ML estimates for real and hypothetical materials.

[ML-r2SCAN] NaNbSbSeO4 (P-1): average electron effective mass = 0.98 m_e
[ML-r2SCAN+rVV10] melt-quenched amorphous B₆₁In₂₀S₁₉ (remark: a learned potential made the glass): ΔE_f = -0.14 eV/atom
[ML-HSE06] PON9 (P21/c): estimated band gap = 5.33 eV
[ML-HSE06 + SOC] GaP/Al0.9375Ga0.0625As0.0625P0.9375 on GaAs(110) (remark: this method failed a lab check): conduction band step from the first layer to the second layer = -0.27 eV
[ML-r2SCAN] monoclinic intermetallic Y₅SnIr₂Pd₂ (Cc), (010)-oriented surface: work function Φ = 3.42 eV
[ML-r2SCAN+rVV10] Ni(001)/Pt₂Si(101) interface (remark: this method failed a lab check): work of interfacial separation per unit area = 3.43 J/m^2
[ML-r2SCAN+U] RbVZn3Fe2P2O14 (C2): B_0 = 70 GPa
[ML-r2SCAN] BaY2Zn3 (P21): unscreened plasma frequency = 2.23 eV
[ML-r2SCAN with HSE06 band edges] monoclinic calcium silver scandium sulfide (CaAgScS₃) (P2₁/m), Sr_Ca center, under the most favorable growth conditions for the defect (remark: further charges may be stable): midgap formation energy = 0.02 eV
[ML-r2SCAN+rVV10] melt-quenched amorphous Zr₀.₄₃Mg₀.₃₅In₀.₂₂O₁.₅₄ (remark: a learned potential made the glass): modulus of elasticity = 127 GPa
[ML-r2SCAN+rVV10] monoclinic strontium magnesium nitride (Sr₂MgN₂) (P2₁/m), (101̄)-oriented surface: IP = 2.40 eV
[ML-r2SCAN+D3] melt-quenched amorphous As₁₆Ga₁₀S₂₅Se₃₀Si₁₉ (remark: a learned potential made the glass): formation energy E_f = -0.38 eV/atom